Ru3Sb [P63/mmc]; ML-r2SCAN; modulus of the electron spin polarization P(E$_{F}$) 8.1 %